Estimated by a model fitted to DFT

1. Cmcm Nb2B3 (010)/I4/mmm WSi2 (101): ML-estimated r²SCAN+rVV10 work of separation 4.36 J/m²
2. Fm-3m Cu (110)/P212121 GeF2 (011): ML-estimated r²SCAN+rVV10 (remark: this method failed a lab check: work of separation) work of separation 0.86 J/m²
3. Pm-3m NiAl(110) on I4mm Pb2ZrTiO6(110) [perovskite (100)]: ML-estimated r²SCAN+rVV10 (remark: this method failed a lab check: work of separation) work of separation 1.43 J/m²
4. Fd-3m LaRu2 (100)/F-43m CuI (100): ML-estimated r²SCAN+rVV10 (remark: this method failed a lab check: work of separation) work of separation 1.71 J/m²
5. Fm-3m Au (111)/P4/nmm BaHCl (001): ML-estimated r²SCAN+rVV10 (remark: this method failed a lab check: work of separation) work of separation 0.5 J/m²
6. Fd-3m YIr2 (110)/Pm-3n Nb3Pt (110): ML-estimated r²SCAN+rVV10 work of separation 5.77 J/m²
7. C40-type NbSi2 (0001) covered by Ce (111): ML-estimated r²SCAN+rVV10 (remark: this method has passed no lab check, and failed one on pairs that react) work of separation 3.1 J/m²
8. P4mm BaTiO3 (110)/I4/mmm Bi2O2Te (103): ML-estimated r²SCAN+rVV10 work of separation 0.83 J/m²
9. P63/mmc Er(0001) on P-62m Pd2Si(10-10): ML-estimated r²SCAN+rVV10 work of separation 3.84 J/m²
10. Fm-3m ScS (100)/Fddd TiSi2 (111): ML-estimated r²SCAN+rVV10 work of separation 1.1 J/m²
11. Im-3m Na (110)/Im-3m W (100): ML-estimated r²SCAN+rVV10 work of separation 1.33 J/m²
12. Pnma PtSi(101) on I4/m Ga2Te5(101): ML-estimated r²SCAN+rVV10 (remark: this method failed a lab check: work of separation) work of separation 1.24 J/m²
13. Cmcm YGe (010)/P63/mmc TaS2 (0001): ML-estimated r²SCAN+rVV10 work of separation 2.33 J/m²
14. Pnna BiNbO4(100) on P42/mnm MnF2(101): ML-estimated r²SCAN+rVV10 work of separation 1.01 J/m²
15. P6/mmm BaAg5 (0001)/P4/mmm Ba2Nb5O9 (001): ML-estimated r²SCAN+rVV10 work of separation 1.38 J/m²
16. P-3m1 Ni2In3 (0001)/Fm-3m ZrB12 (111): ML-estimated r²SCAN+rVV10 work of separation 2.39 J/m²
17. Fm-3m NbN (100)/P21/m ZrSe3 (101): ML-estimated r²SCAN+rVV10 (remark: this method failed a lab check: work of separation) work of separation 1.16 J/m²
18. F-43m ZnTe (110)/R-3m TlSbTe2 (10-14): ML-estimated r²SCAN+rVV10 work of separation 0.5 J/m²
19. P63/m Nb3S4 (10-10)/I41/amd Sn (101): ML-estimated r²SCAN+rVV10 work of separation 1.45 J/m²
20. Pm-3m AuZn(100) on Pm-3m FeNi3(110): ML-estimated r²SCAN+rVV10 work of separation 3.86 J/m²
21. TaN-ended ε-Fe2N-type Ta2N (11−21) covered by Pb (001): ML-estimated r²SCAN+rVV10 (remark: this method has passed no lab check, and failed one on pairs that react) work of separation 1.87 J/m²
22. P63/mmc CuS (0001)/P6222 NbGe2 (10-10): ML-estimated r²SCAN+rVV10 work of separation 2.12 J/m²
23. Pbca PdSe2 (001)/P-1 Nb2Se9 (010): ML-estimated r²SCAN+rVV10 work of separation 0.35 J/m²
24. P6422 TaSi2 (0001)/Im-3m Ta (111): ML-estimated r²SCAN+rVV10 work of separation 4.87 J/m²
25. Pm-3m ScPd3 (111)/P6/mmm NbAu2 (10-10): ML-estimated r²SCAN+rVV10 work of separation 4.37 J/m²
26. Im-3m Ra (110)/Fm-3m Th (111): ML-estimated r²SCAN+rVV10 work of separation 1 J/m²
27. P6/mmm YSi2 (10-11)/Pm-3m SrMg (111): ML-estimated r²SCAN+rVV10 work of separation 1.56 J/m²
28. Fd-3m LiGa (111)/P-6m2 NbN (10-11): ML-estimated r²SCAN+rVV10 work of separation 2.53 J/m²
29. C2/m Sr2Ru3O10 (100)/Im-3m W (110): ML-estimated r²SCAN+rVV10 work of separation 3.23 J/m²
30. Pnma ZrGe(001) on Pm-3m CoGa(111): ML-estimated r²SCAN+rVV10 work of separation 4.02 J/m²
31. P-4m2 InGaP2 (100) [zincblende (110)]/Pnma NdScO3 (001): ML-estimated r²SCAN+rVV10 work of separation 1.44 J/m²
32. FeSi-type CoSi (001) covered by Na (110): ML-estimated r²SCAN+rVV10 (remark: this method has passed no lab check, and failed one on pairs that react) work of separation 1.4 J/m²